Machine-learning estimates, not calculations

[ML-predicted r2SCAN+rVV10] Ni3B(010)/monoclinic HfO2(10-1) interface (remark: this method failed a lab check: work of separation): W_sep = 1.71 J m-2
[ML-predicted r2SCAN+rVV10] Ir(111)/In(101) interface: W_sep = 3.31 J m-2
[ML-predicted r2SCAN+rVV10] AgMg(110) on Ti-ended Ti2GaC(0001) (211 MAX structure) (remark: this method has passed no lab check, and failed one on pairs that react): W_sep = 3.14 J m-2
[ML-predicted r2SCAN+rVV10] Mg3NF3(100)/NdSe2(100) interface: W_sep = 0.87 J m-2
[ML-predicted r2SCAN+rVV10] hexagonal MoTe2(0001)/Li3Sb(111) interface: W_sep = 0.4 J m-2
[ML-predicted r2SCAN+rVV10] MnPt(101)/Zn2PN3(100) interface (remark: this method failed a lab check: work of separation): W_sep = 1.73 J m-2
[ML-predicted r2SCAN+rVV10] P4/mmm Ba2Nb5O9(001) on P42/ncm AuBr(001) (remark: this method failed a lab check: work of separation): W_sep = 0.96 J m-2
[ML-predicted r2SCAN+rVV10] Fm-3m HfN(100) on Fm-3m ZrB12(100): W_sep = 2.86 J m-2
[ML-predicted r2SCAN+rVV10] Cr(110)/CuInO2(01-12) interface (remark: this method failed a lab check: work of separation): W_sep = 2.7 J m-2
[ML-predicted r2SCAN+rVV10] Zr(0001) on Co-ended CoSi(111) (FeSi structure) (remark: this method has passed no lab check, and failed one on pairs that react): W_sep = 4.25 J m-2
[ML-predicted r2SCAN+rVV10] Pbam Ru5Si3(010) on P6/mmm HfB2(0001): W_sep = 5.51 J m-2
[ML-predicted r2SCAN+rVV10] Pt2Si(112)/Th(100) interface: W_sep = 3.74 J m-2
[ML-predicted r2SCAN+rVV10] VB2(10-11)/tetragonal GeO2(100) interface (remark: this method failed a lab check: work of separation): W_sep = 1.25 J m-2
[ML-predicted r2SCAN+rVV10] Al3Sc(111) on Zr-ended SrZrO3(010) (orthorhombic perovskite structure) (remark: this method failed a lab check: a work of adhesion's change between two substrates): W_sep = 1.37 J m-2
[ML-predicted r2SCAN+rVV10] Pb(111) on Y2Si2O7(111) (thortveitite structure) (remark: this method failed a lab check: a work of adhesion's change between two substrates): W_sep = 0.46 J m-2
[ML-predicted r2SCAN+rVV10] I41/a SrZnF4(101) on Cmc21 SrBi2Ta2O9(110): W_sep = 1.41 J m-2
[ML-predicted r2SCAN+rVV10] P4/mmm FePt(101) on Fd-3m Bi2Ru2O7(111): W_sep = 1.87 J m-2
[ML-predicted r2SCAN+rVV10] Cmcm HfTe5(010) on R-3m RbHoS2(0001) (remark: this method failed a lab check: work of separation): W_sep = 0.33 J m-2
[ML-predicted r2SCAN+rVV10] LiGa(110)/NbP(001) interface: W_sep = 2.7 J m-2
[ML-predicted r2SCAN+rVV10] VNi3(112)/La4Ti3O12(0001) interface (remark: this method failed a lab check: work of separation): W_sep = 1.64 J m-2
[ML-predicted r2SCAN+rVV10] P21212 Pd7Se4(010) on P-3m1 Ag2BaS2(10-11) (remark: this method failed a lab check: work of separation): W_sep = 1.18 J m-2
[ML-predicted r2SCAN+rVV10] V(110)/SrP(10-10) interface (remark: this method failed a lab check: work of separation): W_sep = 2.58 J m-2
[ML-predicted r2SCAN+rVV10] CuSe2(010)/Bi(01-12) interface: W_sep = 0.42 J m-2
[ML-predicted r2SCAN+rVV10] Au(100)/Ti3SiC2(0001) interface: W_sep = 4.44 J m-2